| Crystal | Method | Remark | Electron injection barrier [eV] |
|---|---|---|---|
| 1L-TiS3 supported on TiN(110) | ML-r²SCAN+rVV10 with HSE06 band edges | this method failed a lab check | 0.16 |
| 1L-MoTe2 supported on NbN(100) | ML-r²SCAN+rVV10 with HSE06 band edges | this method failed a lab check | 0.32 |